Formula & Space group & Case & Theory & Remark & Formation energy (charge +1, Fermi level at VBM) [eV] \\
\hline
Ac4SiS8 & C2/c & S self-interstitial (S_i), at the allowed chemical potentials that minimize its formation energy & ML-r2SCAN+rVV10 with HSE06 band edges & further charges may be stable & 0.21 \\